Approximate values: calculated results with some random noise added.

For the B_N-O_N associate in hexagonal boron nitride, the E_b for neutral defects (positive means attraction) at the approximate hybrid DFT (HSE06) level of theory is 2.98 eV.
In the case of the Cl_O-N_O associate in monoclinic zirconium(IV) oxide, the E_b for neutral defects (positive means attraction) from approximate hybrid DFT (HSE06) is 3.54 eV.
We consider Ga on Mg's site next to Li on Mg's site in MgO (Fm-3m), for which the approximate hybrid DFT (HSE06) E_b for neutral defects (positive means attraction) is 6.1 eV.
Using approximate hybrid DFT (HSE06), we find that the E_b for neutral defects (positive means attraction) for the B_Si-V_N associate in beta-trisilicon tetranitride (P63/m, #176) is 4.8 eV.
[approximate hybrid DFT (HSE06)] The E_b for neutral defects (positive means attraction) for the Si_Hf-Ti_Hf associate in hafnium(IV) silicate (I41/amd, #141) is about 0.61 eV.
For Ba on Hf's site next to La on Hf's site in monoclinic HfO2 (P21/c) (remark: the host may rearrange around Ba_Hf–La_Hf(0); the host may rearrange around Ba_Hf(0)), the E_b for neutral defects (positive means attraction) expected from approximate hybrid DFT (HSE06) is about 0.2 eV.
Evaluating the E_b for neutral defects (positive means attraction) for the Al_Ga-Si_Ga associate in wurtzite gallium mononitride with approximate hybrid DFT (HSE06) gives 0.2 eV.
The entry for the Ca_Ga-F_i associate in wurtzite gallium mononitride (remark: Ca_Ga–F_i(0) can rearrange into a lower defect; Ca_Ga–F_i can rearrange into a lower defect; F_i can rearrange into a lower defect) records the approximate hybrid DFT (HSE06) E_b for neutral defects (positive means attraction) as about 1.87 eV.
For the E_b for neutral defects (positive means attraction) for the Al_Ga-C_N associate in hexagonal gallium mononitride, the approximate hybrid DFT (HSE06) value is about 0.23 eV.
As for the C_Si-P_Ge associate in zinc blende Si0.5Ge0.5 (chemically ordered alloy) (remark: C_Si–P_Ge(0) can rearrange into a lower defect; C_Si(0) can rearrange into a lower defect), the E_b for neutral defects (positive means attraction) with approximate hybrid DFT (HSE06) comes out at 0.28 eV.
As for N on O's site next to a vacancy of Y in cubic Y2O3 (Ia-3), the E_b for neutral defects (positive means attraction) with approximate hybrid DFT (HSE06) comes out at about 4.2 eV.
Within approximate hybrid DFT (HSE06), the E_b for neutral defects (positive means attraction) for the La_Ca-O_F associate in calcium difluoride (Fm-3m, #225) comes to about 5.92 eV.
According to approximate hybrid DFT (HSE06), the E_b for neutral defects (positive means attraction) for the Be_Al-Zr_Al associate in 2H-aluminium nitride equals 4.15 eV.
What does approximate hybrid DFT (HSE06) give for the E_b for neutral defects (positive means attraction) of the Al_Ga-O_N associate in wurtzite gallium mononitride? 0.1 eV.
In approximate hybrid DFT (HSE06), the E_b for neutral defects (positive means attraction) associated with F on O's site next to Si on Ge's site in rutile GeO2 (P42/mnm) is about 0.47 eV.
The approximate hybrid DFT (HSE06) value of the E_b for neutral defects (positive means attraction) for the Sc_Ga-Li_i associate in wurtzite gallium mononitride is about 0.57 eV.
